Surrogate-model predictions for possibly hypothetical materials (not first-principles results).

| Crystal | Space group | Method | Real dielectric function ε1(633 nm) |
|---|---|---|---|
| CaLa₆Ni₄Sr | C2 | ML-DFT-r2SCAN | -3.4 |